amorphous Al46Si42Hf12 oxynitride with 50% N
functional: ML-r2SCAN+rVV10
remark: a learned potential made the glass
gravimetric density: 4.0 g/cm3

non-crystalline Si$_{0.44}$Al$_{0.31}$Y$_{0.25}$O$_{0.86}$N$_{0.57}$
functional: ML-r2SCAN+rVV10
remark: a learned potential made the glass
gravimetric density: 3.6 g/cm3

non-crystalline (Ga$_2$O$_3$)$_{0.325}$(In$_2$O$_3$)$_{0.22}$(ZnO)$_{0.374}$(B$_2$O$_3$)$_{0.081}$
functional: ML-r2SCAN+rVV10
remark: a learned potential made the glass
gravimetric density: 5.5 g/cm3

amorphous Al40La31Sc29 oxide
functional: ML-r2SCAN+rVV10
remark: a learned potential made the glass
gravimetric density: 4.5 g/cm3

non-crystalline (Ta$_2$O$_5$)$_{0.524}$(SiO$_2$)$_{0.302}$(Al$_2$O$_3$)$_{0.063}$(ZrO$_2$)$_{0.111}$
functional: ML-r2SCAN+rVV10
remark: a learned potential made the glass
gravimetric density: 6.1 g/cm3

a-Ti$_{68}$La$_{18}$Nb$_{14}$ (at.%)
functional: ML-r2SCAN
remark: a learned potential made the glass
gravimetric density: 5.6 g/cm3

non-crystalline Al$_{0.93}$La$_{0.07}$O$_{0.21}$N$_{0.86}$
functional: ML-r2SCAN+rVV10
remark: a learned potential made the glass
gravimetric density: 3.5 g/cm3

non-crystalline (Al$_2$O$_3$)$_{0.34}$(SiO$_2$)$_{0.426}$(HfO$_2$)$_{0.156}$(La$_2$O$_3$)$_{0.078}$
functional: ML-r2SCAN+rVV10
remark: a learned potential made the glass
gravimetric density: 4.1 g/cm3

non-crystalline Zr$_{0.63}$Si$_{0.37}$O$_{1.04}$N$_{0.64}$
functional: ML-r2SCAN+rVV10
remark: a learned potential made the glass
gravimetric density: 4.6 g/cm3

non-crystalline Si$_{0.75}$Zr$_{0.14}$Ba$_{0.11}$O$_{0.81}$N$_{0.72}$
functional: ML-r2SCAN+rVV10
remark: a learned potential made the glass
gravimetric density: 3.5 g/cm3

amorphous Al43Si33Ti19P5 oxide
functional: ML-r2SCAN+rVV10
remark: a learned potential made the glass
gravimetric density: 2.8 g/cm3

amorphous Zn68Mo32 oxide
functional: ML-r2SCAN+rVV10
remark: a learned potential made the glass
gravimetric density: 5.6 g/cm3

non-crystalline (In$_2$O$_3$)$_{0.667}$(TiO$_2$)$_{0.333}$
functional: ML-r2SCAN+rVV10
remark: a learned potential made the glass
gravimetric density: 6.4 g/cm3

non-crystalline Sn$_{21}$Se$_{79}$ (at.%)
functional: ML-r2SCAN+rVV10
remark: a learned potential made the glass
gravimetric density: 4.7 g/cm3

non-crystalline (TiO$_2$)$_{0.67}$(SrO)$_{0.22}$(SiO$_2$)$_{0.11}$
functional: ML-r2SCAN+rVV10
remark: a learned potential made the glass
gravimetric density: 3.9 g/cm3

non-crystalline (HfO$_2$)$_{0.835}$(Ta$_2$O$_5$)$_{0.099}$(SiO$_2$)$_{0.066}$
functional: ML-r2SCAN+rVV10
remark: a learned potential made the glass
gravimetric density: 8.8 g/cm3